Approximate values from a learned model for possibly hypothetical materials:

ML-r2SCAN with HSE06 band edges run on AlN(0001)/Ni3Sb interface (remark: this method failed a lab check) finished: n-type Schottky barrier height = 2.3 eV
ML-DFT-r2SCAN run on CdSe(0001)/MoSi2 interface finished: γ_int = 1.7 J/m2
ML-DFT-r2SCAN run on amorphous Si86Ti14 oxynitride with 12% N (remark: a learned potential made the glass) finished: static relative permittivity = 5.4
ML-r2SCAN with HSE06 band edges run on diamond(111)/TaPt2 interface (remark: this method failed a lab check) finished: n-type Schottky barrier height = 4.2 eV
ML-r2SCAN+rVV10 run on CsCl2F in #123 (remark: without LO-TO splitting) finished: maximum zone-center phonon frequency (no LO-TO splitting) = 372 cm^-1
ML-DFT-r2SCAN run on GdLi2Si8N8 in #2 finished: electron band mass = 1.7 m0
ML-DFT-r2SCAN run on Sr3Sc(CN2)2F5 in Cm finished: B_0 = 74 GPa
ML-DFT-r2SCAN run on melt-quenched amorphous AlSrOxNy (Al:Sr = 69:31, O:N = 62:38) (remark: a learned potential made the glass) finished: formation energy per atom = -2.4 eV/atom